Estimates for ideal, clean interfaces

## P3₁21 aluminum phosphate (10-10) covered by P4₂/mnm molybdenum dioxide (100)
ML-r²SCAN+rVV10 results
remark: this method failed a lab check: work of separation
work of separation: 1.25 J/m²

## R-3c LaCuO3(11-20) on I-42d CuGaS2(110)
ML-r²SCAN+rVV10 results
remark: this method failed a lab check: work of separation
work of separation: 1.48 J/m²

## Li(110) on N-ended MoN(11−20) (δ-MoN structure)
ML-r²SCAN+rVV10 results
remark: this method has passed no lab check, and failed one on pairs that react
work of separation: 2.29 J/m²

## P4/mmm CoPt(001) covered by P6₃/mmc Ti₂InN(0001)
ML-r²SCAN+rVV10 results
work of separation: 5.79 J/m²

## P4₂/mnm cobalt(II) fluoride (110) covered by Pmc2₁ ScAlN₂(110) [wurtzite (10-10)]
ML-r²SCAN+rVV10 results
work of separation: 1.74 J/m²

## Pm-3m RuAl(110) on Fm-3m HfB12(110)
ML-r²SCAN+rVV10 results
work of separation: 5.28 J/m²

## Pm-3m MgPd(110) on P3221 SiO2(10-11)
ML-r²SCAN+rVV10 results
remark: this method failed a lab check: work of separation
work of separation: 2.4 J/m²

## P4mm barium titanate (100) covered by P4/nmm bismuth oxybromide (001)
ML-r²SCAN+rVV10 results
work of separation: 0.58 J/m²

## Fm-3m platinum(111) covered by Pnnm platinum digermanide (101)
ML-r²SCAN+rVV10 results
work of separation: 3.18 J/m²

## Pnma barium iodide (001) covered by Fm-3m zirconia(111)
ML-r²SCAN+rVV10 results
work of separation: 0.38 J/m²

## Rh(111) on Ni2Si(101) (Co2Si structure)
ML-r²SCAN+rVV10 results
remark: this method has passed no lab check, and failed one on pairs that react
work of separation: 4.69 J/m²

## I4/m Ti5Te4(110) on P63/mmc Be(0001)
ML-r²SCAN+rVV10 results
work of separation: 1.04 J/m²

## P63/mmc BaAgSb(0001) on P-3m1 SnS2(0001)
ML-r²SCAN+rVV10 results
work of separation: 0.71 J/m²

## R-3m nickel chloride (0001) covered by Fm-3m rubidium hexachloroplatinate (111)
ML-r²SCAN+rVV10 results
work of separation: 0.22 J/m²

## Fm-3m Co2MnSi(110) on P63/mmc Hf(0001)
ML-r²SCAN+rVV10 results
work of separation: 4.43 J/m²

## R-3m Pt₃Te₄(0001) covered by Fm-3m Co₂MnSi(111)
ML-r²SCAN+rVV10 results
work of separation: 2.53 J/m²